Estimated by a model fitted to DFT

Task: estimate the ML-estimated HSE06 hybrid DFT result for a nearest-neighbor As_Zn–Mg_Ga pair in InGaZnO₄ (space group P2/m) (chemically ordered alloy).
Answer: pairing energy (neutral defects, positive means attraction) 3.05 eV

Q: What does estimated HSE06 hybrid DFT give for a nearest-neighbor Ni_Ga–Cuᵢ pair in monoclinic Ga₂O₃?
A: The pairing energy (Ni_Ga¹⁺ + Cuᵢ²⁺ -> (Ni_Ga-Cuᵢ)³⁺, positive means attraction) is -0.5 eV.

Q: What does surrogate HSE06 hybrid DFT give for a nearest-neighbor Pt_Si–Feᵢ pair in Si?
A: The pairing energy (Pt_Si⁰ + Feᵢ⁰ -> (Pt_Si-Feᵢ)⁰, positive means attraction) is 0.99 eV.

Q: What does ML-HSE06 hybrid DFT give for a nearest-neighbor Li_Al–P_Al pair in alpha-Al₂O₃ (space group R3̄c)?
A: The pairing energy (Li_Al²⁻ + P_Al²⁺ -> (Li_Al-P_Al)⁰, positive means attraction) is 2.18 eV.

Task: estimate the ML-predicted HSE06 hybrid DFT result for a nearest-neighbor Fe_Al–Feᵢ pair in AlN (remark: shallow levels aren't counted).
Answer: (0/1−) defect level above the top of the valence band 4.13 eV

Q: What does ML-predicted HSE06 hybrid DFT give for a nearest-neighbor Hf_Ga–Te_N pair in GaN?
A: The pairing energy (Hf_Ga¹⁺ + Te_N¹⁺ -> (Hf_Ga-Te_N)²⁺, positive means attraction) is -0.57 eV.

Q: What does surrogate HSE06 hybrid DFT give for a nearest-neighbor Ge_Si–Naᵢ pair in β-SiC?
A: The pairing energy (Ge_Si⁰ + Naᵢ¹⁺ -> (Ge_Si-Naᵢ)¹⁺, positive means attraction) is 0.07 eV.

Q: What does estimated HSE06 hybrid DFT give for Nb on Si's site next to P on Si's site in α-quartz SiO2 (space group P3221)?
A: The pairing energy (neutral defects, positive means attraction) is 2.23 eV.

Q: What does ML-r2SCAN meta-GGA give for Si migration by the interstitial mechanism in WSe2 (space group P63/mmc) (bulk 2H, charge 0)?
A: The migration barrier is 0.94 eV.

Q: What does estimated HSE06 hybrid DFT give for a nearest-neighbor Br_N–C_B pair in c-BN (remark: shallow levels aren't counted)?
A: The (3+/1+) defect level below the bottom of the conduction band is 3.16 eV.

Q: What does estimated HSE06 hybrid DFT give for a nearest-neighbor Mg_Mo–P_Mo pair in molybdenite (MoS₂) (space group P6₃/mmc)?
A: The pairing energy (Mg_Mo²⁻ + P_Mo¹⁻ -> (Mg_Mo-P_Mo)³⁻, positive means attraction) is -0.16 eV.

Task: estimate the ML-estimated HSE06 hybrid DFT result for Ga on In's site next to interstitial Cr in bixbyite In2O3 (space group Ia-3).
Answer: pairing energy (Fermi level at the host's own trapped hole's level, positive means attraction) 0.39 eV

Q: What does ML-HSE06 hybrid DFT give for a nearest-neighbor F_O–Zn_Zr pair in baddeleyite (ZrO₂) (remark: shallow levels aren't counted)?
A: The (1+/1−) defect level above the top of the valence band is 0.97 eV.

Q: What does ML-HSE06 hybrid DFT give for N on O's site next to interstitial Na in HfZrO4 (space group Pc) (an ordered alloy) (remark: shallow levels aren't counted)?
A: The (0/1−) defect level above the top of the valence band is 5.5 eV.

Task: estimate the ML-estimated HSE06 hybrid DFT result for a nearest-neighbor La_In–Nᵢ pair in InP (remark: shallow levels aren't counted).
Answer: (1+/0) defect level above the top of the valence band 0.56 eV

Q: What does surrogate HSE06 hybrid DFT give for a nearest-neighbor S_O–Hᵢ pair in Cu₂O (space group Pn3̄m)?
A: The pairing energy (S_O⁰ + Hᵢ⁰ -> (S_O-Hᵢ)⁰, positive means attraction) is -0.06 eV.

Q: What does ML-HSE06 hybrid DFT give for a nearest-neighbor As_Hf–Va_O pair in m-HfO₂ (remark: shallow levels aren't counted)?
A: The (3−/4−) defect level above the top of the valence band is 5.53 eV.

Q: What does ML-r2SCAN meta-GGA give for Pᵢ diffusion in β-Si₃N₄ (3+ charge state)?
A: The migration barrier is 0.6 eV.

Task: estimate the ML-predicted HSE06 hybrid DFT result for Arᵢ diffusion in rutile GeO₂ (2+ charge state).
Answer: migration barrier 0.82 eV

Q: What does ML-estimated HSE06 hybrid DFT give for a nearest-neighbor Va_As–Cuᵢ pair in zinc-blende BAs?
A: The pairing energy (neutral defects, positive means attraction) is 3.22 eV.

Task: estimate the surrogate HSE06 hybrid DFT result for a nearest-neighbor Mg_La–Fᵢ pair in rhombohedral LaAlO₃.
Answer: pairing energy (Mg_La¹⁻ + Fᵢ⁰ -> (Mg_La-Fᵢ)¹⁻, positive means attraction) 0.6 eV

Task: estimate the ML-estimated HSE06 hybrid DFT result for a nearest-neighbor P_Si–Y_Si pair in Si₂N₂O (space group Cmc2₁) (remark: shallow levels aren't counted).
Answer: (0/2−) defect level above the top of the valence band 5.24 eV

Task: estimate the ML-estimated HSE06 hybrid DFT result for the complex formed by a N substitutional and a vanadium substitutional in cubic diamond (C) (remark: shallow levels aren't counted).
Answer: (0/1−) defect level above the top of the valence band 4.57 eV

Task: estimate the surrogate r2SCAN meta-GGA result for Taᵢ diffusion in zinc-blende ZnS (4+ charge state).
Answer: migration barrier 1.51 eV